Estimated by a model fitted to DFT

Compound, Method, Remark, Ideal work of separation (W_sep) [J/m^2]
Ni(001) on Li2CO3(001) (zabuyelite structure), estimated r2SCAN+rVV10, this method failed a lab check: a work of adhesion's change between two substrates, 0.6